Estimates, from a fitted model

For each compound: ML-estimated volume per atom [Å³]; ML-estimated incompressibility [gigapascals]; ML-estimated characteristic Debye temperature [kelvin]; ML-estimated thermal conductivity [W m⁻¹ K⁻¹]; ML-estimated formation enthalpy [eV/atom]
V6NaF5, 12.33, 90, 415, 3.4, -1.88
Ga2Tl3As3S12, 25.1, 22, 191, 0.8, -0.38
VGaSi0.8Ge0.2, 14.32, 130, 477, 3.8, -0.38
C5H7ClO2Zn, 10.55, 16, 292, 1.7, -0.44
AgTbSrSe3, 25.5, 51, 219, 1.0, -1.70
SmH18Br3O9, 11.28, 22, 273, 1.3, -1.22
NaTiMnO4, 11.52, 100, 501, 2.8, -2.62
La3ZnGaS7, 23.0, 61, 286, 1.2, -1.90
W4Ho2O11, 12.22, 170, 398, 3.9, -2.65
SnNiCdLi, 15.92, 80, 277, 57, -0.32
AuNi5Ge, 12.17, 190, 335, 29, -0.16
EuB2, 13.30, 120, 434, 16, -0.45
BrH7PClO6, 11.56, 20, 283, 1.1, -1.20
Nb4Ag3F23, 14.75, 23, 163, 0.8, -2.79
CeBr2O6F2, 15.35, 31, 235, 1.4, -1.33
TaTe, 23.8, 53, 183, 6.2, -0.32
SnGa2Ca2H2O8, 11.56, 90, 429, 2.2, -2.30
Li0.025Cu0.475GePb1.75S4, 23.6, 39, 205, 0.60, -0.50
PtGaPr, 20.8, 100, 202, 9, -1.03
TeH7I2O9, 11.84, 22, 236, 1.2, -0.79
Pt4Zn8Dy16Sr17O57, 13.66, 140, 389, 1.3, -2.99
PH6N2F5, 9.39, 16, 305, 1.2, -1.49
Tm6Ba3H2O13 [Pc], 13.90, 110, 352, 1.5, -3.41
NdP3H8O7, 11.64, 24, 312, 1.5, -1.57
ReTmCa2O6, 12.66, 150, 457, 2.7, -2.97
H24Se3SnC12O6Cl2, 10.99, 13, 251, 1.5, -0.35
Sb2PdS4, 23.0, 26, 188, 2.0, -0.35
FeNa2CaP2O9, 11.78, 80, 536, 2.5, -2.59
Ba3K7As9O29, 16.31, 42, 317, 1.6, -2.04
Ag2CdS2O8, 13.14, 54, 275, 1.1, -1.29
BTeF7, 14.42, 14, 210, 1.2, -2.46
Ga8C3N4, 12.15, 160, 521, 21, -0.28